This document contains no calculations or measurements, only machine-learned estimates of what each named method would give. Some random noise has been added.

Estimated HSE06 binding energy (positive if they attract) (between neutral defects) for a pair made of a substitutional La impurity at the Si site and B in an interstitial position (La_{Si}–B_{i}) in zinc-blende Si0.5Ge0.5 (ordered alloy): 2.7 eV.
When an extra Na atom between lattice sites located at the SiGe(110)/V3Si boundary (remark: an idealized interface) is treated with estimated r²SCAN, the segregation energy (energy change on moving the dopant from inside the semiconductor to its most stable interface site) is about -2.08 eV.
The table lists the estimated r²SCAN dopant segregation energy (best interface site relative to the semiconductor interior, negative if the interface is preferred) for the N_Si substitutional defect at the plane of contact between WN (WC type) and Si(110) (remark: an idealized interface) as -3.3 eV.
The estimated r2SCAN+rVV10 work of adhesion (energy per area to part the interface into relaxed surfaces, leaving the impurity where the energy is lower) for the Pd(001)/SrMoO3(110) stack with 6.8e14 atoms/cm² of O between the layers (remark: this method has passed no lab check, and failed one on pairs that react) is about 0.96 J/m^2.
In this work, the binding energy (energy released on pairing) for neutral defects for In on Ge's site next to Zr on Ge's site in zinc-blende SiGe (F-43m, an ordered alloy) at the estimated HSE06 level is 0.5 eV.
